Crystal; Symmetry; System; Functional; Remark; Result
Y15TaSi16; Cmm2, No. 35; -; ML-r²SCAN; -; bulk modulus 93 GPa
amorphous Ti44Hf42Bi14 oxide; -; -; ML-r²SCAN; a learned potential made the glass; static dielectric constant ε_0 24.6
Hf8Cu12Te5W5O20(100) surface; P213, No. 198; -; ML-r²SCAN; -; valence band maximum below the vacuum level 4.33 eV
ZrBaON glass (24.1 at.% Zr, 16.8 at.% Ba, 47.3 at.% O and 11.8 at.% N); -; -; ML-r2SCAN+rVV10; a learned potential made the glass; Young's modulus E 74 GPa
LaOs2 on SiGe(001); -; -; ML-r2SCAN with HSE06 band edges; this method failed a lab check; electron Schottky barrier 0.47 eV
As2Se2O; C2/m, No. 12; Ge_As, at the defect's most favorable μ limit; ML-r2SCAN+rVV10 with HSE06 band edges; further charges may be stable; ΔH_f (E_F = E_VBM + E_g/2) 0.71 eV
junction between In0.1875Al0.8125Sb and In0.5Al0.5Sb, strained to In0.5Al0.5As (001); -; -; ML-HSE06 + SOC; this method failed a lab check; electron barrier from In0.1875Al0.8125Sb into In0.5Al0.5Sb 0.00 eV
Pmn21 Cu2HgSiSe4(110) on F-43m BP(110); -; -; ML-r2SCAN+rVV10; this method failed a lab check; work of interfacial separation 0.71 J/m2